Sr$_{2}$TaAs$_{3}$O$_{10}$ [F222, #22], neutral V$_{O}$ defect, O-rich; ML-r²SCAN; formation energy 2.77 eV
ordered La$_{3}$CuTe$_{1.5}$S$_{0.5}$ [C2/m, #12]; ML-r2SCAN+rVV10; formation energy -1.36 eV per atom
Ga$_{2}$AsP (001)–Cu$_{2}$As interface; ML-r2SCAN with HSE06 band edges (remark: this method failed a lab check); electron barrier 1.21 eV
La5Os2O12 [C2]; ML-HSE06; electronic permittivity 4.84
LaSb$_{3}$Te$_{6}$ [R$\bar{3}$m, #166]; ML-evGW0; predicted band gap 1.01 eV
Au$_{5}$Ni$_{5}$Ca [P$\bar{1}$, #2]; ML-r²SCAN; formation energy -0.11 eV per atom
BaYHf2N4 [R-3m]; ML-r²SCAN; predicted band gap 0.00 eV
LaWN$_{3}$ (lanthanum tungsten nitride) [C2/c, #15], N$_{i}$ defect; ML-HSE06 (remark: further charges may be stable); transition level above valence band (+1/0) 1.53 eV
glassy GeMgTiO$_{x}$ (Ge:Mg:Ti = 64:27:9); an ML model of a learned potential; density 3.51 g/cm³
Rh(111) on Si-ended Mo3Si(110) (A15 structure); ML-r2SCAN+rVV10 (remark: this method failed a lab check); work of separation 4.59 J/m²
Cu$_{18}$Sc$_{17}$VO$_{36}$ [P$\bar{3}$m1, #164]; ML-HSE06; predicted band gap 2.63 eV
LiGeTeO [I212121], at 300 K; ML-r²SCAN; isotopically pure lattice thermal conductivity 2.02 W/(m K)